{"compound": "amorphous Hf0.6Al0.32Zr0.08Ox", "method": "ML-r²SCAN+rVV10", "remark": "a learned potential made the glass", "modulus of elasticity in tension [GPa]": 153}